Estimated by a model fitted to DFT

| formula | space group | case | method | result |
|---|---|---|---|---|
| monoclinic HfO₂ | P2₁/c | silicon replacing oxygen complexed with lutetium replacing hafnium | ML-predicted hybrid DFT (HSE06) | binding energy E_b for n-type limit, E_F = E_c (positive if bound) -0.49 eV |
| c-In₂O₃ | - | oxygen self-interstitial complexed with chlorine replacing oxygen | ML-hybrid DFT (HSE06) | binding energy E_b for neutral pair from neutral constituents (positive if bound) 0.11 eV |
| alpha-quartz SiO₂ | P3₂21 | interstitial potassium atom complexed with niobium replacing silicon | ML-hybrid DFT (HSE06) | binding energy E_b for (Nb_Si-Kᵢ)⁰ from Nb_Si⁻¹ + Kᵢ⁺¹ (positive if bound) 1.73 eV |
| wurtzite GaN | - | scandium replacing gallium complexed with calcium replacing gallium | ML-hybrid DFT (HSE06) | binding energy E_b for n-type limit, E_F = E_c (positive if bound) 0 eV |
| rutile SnO₂ | P4₂/mnm | phosphorus replacing oxygen complexed with chlorine replacing oxygen | ML-predicted hybrid DFT (HSE06) | binding energy E_b for (Cl_O-P_O)⁺⁴ from Cl_O⁺¹ + P_O⁺³ (positive if bound) -0.49 eV |
| zincblende Si₀.₅Ge₀.₅ | F4̄3m | interstitial nitrogen atom complexed with lutetium replacing germanium, ordered alloy | estimated hybrid DFT (HSE06) | binding energy E_b for (Lu_Ge-Nᵢ)⁺² from Lu_Ge⁺¹ + Nᵢ⁺¹ (positive if bound) 0.89 eV |
| 4H-SiC | P63mc | interstitial Co next to interstitial Li | ML-predicted hybrid DFT (HSE06) | binding energy E_b for n-type limit, E_F = E_c (positive if bound) 1.16 eV |
| rutile TiO₂ | P4₂/mnm | oxygen monovacancy complexed with indium replacing titanium | ML-predicted hybrid DFT (HSE06) | binding energy E_b for (In_Ti-V_O)⁺² from In_Ti⁰ + V_O⁺² (positive if bound) 0.19 eV |
| cubic GaP | - | interstitial lithium atom complexed with selenium replacing phosphorus | estimated hybrid DFT (HSE06) | binding energy E_b for neutral pair from neutral constituents (positive if bound) -0.15 eV |
| wurtzite ZnO | P6₃mc | interstitial fluorine atom complexed with magnesium replacing zinc | ML-estimated hybrid DFT (HSE06) | binding energy E_b for neutral pair from neutral constituents (positive if bound) 0.31 eV |
| Cu2O | Pn-3m | Ta on Cu's site next to interstitial Mn | ML-hybrid DFT (HSE06) | binding energy E_b for (Ta_Cu-Mnᵢ)⁺³ from Ta_Cu⁺² + Mnᵢ⁺¹ (positive if bound) -0.86 eV |
| zinc-blende InP | F-43m | Cl on P's site next to Mg on In's site | surrogate hybrid DFT (HSE06) | binding energy E_b for neutral pair from neutral constituents (positive if bound) 1.97 eV |
| hexagonal La₂O₃ | - | interstitial beryllium atom complexed with fluorine replacing oxygen | ML-estimated hybrid DFT (HSE06) | binding energy E_b for neutral pair from neutral constituents (positive if bound) 0.19 eV |
| 2H-MoS₂ | P6₃/mmc | interstitial manganese atom complexed with silicon replacing molybdenum | ML-hybrid DFT (HSE06) | binding energy E_b for p-type limit, E_F = E_v (positive if bound) 1.43 eV |
| wurtzite AlN | P6₃mc | nitrogen monovacancy complexed with tantalum replacing aluminum | ML-predicted hybrid DFT (HSE06) | binding energy E_b for (Ta_Al-V_N)⁺¹ from Ta_Al⁺¹ + V_N⁰ (positive if bound) 2.38 eV |
| h-BN | - | cadmium replacing boron complexed with silver replacing boron | surrogate hybrid DFT (HSE06) | binding energy E_b for neutral pair from neutral constituents (positive if bound) 1.32 eV |